Surrogate-model predictions

Ba2In2O5(100) [Ima2] covered by Li3TaO4(001) [C2/c] by ML-estimated r²SCAN+rVV10 → work of separation 1.7 J/m^2
P4/mmm TaRu(101) on Im-3m Mo(110) by ML-estimated r²SCAN+rVV10 → work of separation 5.9 J/m^2
TbNiSb(110) [F-43m] covered by TaTe2(20-1) [C2/m] by ML-estimated r²SCAN+rVV10 (remark: this method failed a lab check: work of separation) → work of separation 1 J/m^2
WC(10-11) [P-6m2] covered by LuRh2(111) [Fd-3m] by ML-estimated r²SCAN+rVV10 → work of separation 4.5 J/m^2
Ccce AuSn4(010) on F-43m BP(100) by ML-estimated r²SCAN+rVV10 (remark: this method failed a lab check: work of separation) → work of separation 1.9 J/m^2
Cu3Au(100) [Pm-3m] covered by NbN(10-11) [P-6m2] by ML-estimated r²SCAN+rVV10 → work of separation 3.3 J/m^2
P42/mnm MoO2(001) on I4/mmm HfH2(101) by ML-estimated r²SCAN+rVV10 → work of separation 2.2 J/m^2
Pm-3m ScAl3(110) on Pm-3m RbAu(110) by ML-estimated r²SCAN+rVV10 (remark: this method failed a lab check: work of separation) → work of separation 1.3 J/m^2
DyNiSb(100) [F-43m] covered by Cu(100) [Fm-3m] by ML-estimated r²SCAN+rVV10 (remark: this method failed a lab check: work of separation) → work of separation 2.4 J/m^2
AgMg(110)/Li3PO4(110) by ML-estimated r²SCAN+rVV10 (remark: this method failed a lab check: a work of adhesion's change between two substrates) → work of separation 0.6 J/m^2
Rb2HgO2(001) [I4/mmm] covered by Pt2Si(100) [I4/mmm] by ML-estimated r²SCAN+rVV10 (remark: this method failed a lab check: work of separation) → work of separation 0.4 J/m^2
Co2FeSi(110) [Fm-3m] covered by TaS2(0001) [P6_3/mmc] by ML-estimated r²SCAN+rVV10 → work of separation 1.7 J/m^2
SrAgP(0001) [P6_3/mmc] covered by Cu2CdSiSe4(010) [Pmn2_1] by ML-estimated r²SCAN+rVV10 → work of separation 0.7 J/m^2
Pb(110) [Fm-3m] covered by PdCu3(110) [Pm-3m] by ML-estimated r²SCAN+rVV10 → work of separation 2.4 J/m^2
Os(10-11) [P6_3/mmc] covered by V5Si3(100) [I4/mcm] by ML-estimated r²SCAN+rVV10 → work of separation 5.9 J/m^2
AgCuS(010) [Cmcm] covered by YGe(111) [Cmcm] by ML-estimated r²SCAN+rVV10 (remark: this method failed a lab check: work of separation) → work of separation 1.6 J/m^2
Fm-3m ThGe(100) on P63/mmc Mg(0001) by ML-estimated r²SCAN+rVV10 → work of separation 1.4 J/m^2
Pm-3m TiRu(100) on Pm-3m ZrIr3(100) by ML-estimated r²SCAN+rVV10 → work of separation 6.1 J/m^2
Ca2Sn(001) [Pnma] covered by Ni3Se2(10-11) [R32] by ML-estimated r²SCAN+rVV10 (remark: this method failed a lab check: work of separation) → work of separation 1.4 J/m^2
ScAl3C3(0001) [P6_3/mmc] covered by InF3(01-12) [R-3c] by ML-estimated r²SCAN+rVV10 → work of separation 2.4 J/m^2
NbAs(103) [I4_1md] covered by Pt(100) [Fm-3m] by ML-estimated r²SCAN+rVV10 → work of separation 3.6 J/m^2
RbH(110) [Fm-3m] covered by Sr(0001) [P6_3/mmc] by ML-estimated r²SCAN+rVV10 (remark: this method failed a lab check: work of separation) → work of separation 0.5 J/m^2
Hf(0001)/Mo-terminated Mo3Si(001) by ML-estimated r²SCAN+rVV10 (remark: this method has passed no lab check, and failed one on pairs that react) → work of separation 4.2 J/m^2
ZrSi2(021) [Cmcm] covered by Zr3O(10-11) [R-3c] by ML-estimated r²SCAN+rVV10 → work of separation 3.3 J/m^2
V3Si(100) [Pm-3n] covered by TmTl(100) [Pm-3m] by ML-estimated r²SCAN+rVV10 → work of separation 3.1 J/m^2
ZnSiO3(110) [C2/c] covered by YCu5(10-10) [P6/mmm] by ML-estimated r²SCAN+rVV10 (remark: this method failed a lab check: work of separation) → work of separation 2.1 J/m^2
V3Si(110) [Pm-3n] covered by Ru2Si(001) [Pnma] by ML-estimated r²SCAN+rVV10 → work of separation 6 J/m^2
PbSe(100) [Fm-3m] covered by Ta2Ni(211) [I4/mcm] by ML-estimated r²SCAN+rVV10 (remark: this method failed a lab check: work of separation) → work of separation 2.4 J/m^2
Ba2ZnO3(001) [C2/c] covered by SrSn(010) [Cmcm] by ML-estimated r²SCAN+rVV10 (remark: this method failed a lab check: work of separation) → work of separation 1 J/m^2
Pd3S(111) [Cmcm] covered by WSi2(001) [I4/mmm] by ML-estimated r²SCAN+rVV10 → work of separation 4 J/m^2
Pm-3m Ti3InN(111) on Pm-3m SrZrO3(100) by ML-estimated r²SCAN+rVV10 (remark: this method failed a lab check: work of separation) → work of separation 1.9 J/m^2
YSi2(11-20) [P6/mmm] covered by V(100) [Im-3m] by ML-estimated r²SCAN+rVV10 → work of separation 3 J/m^2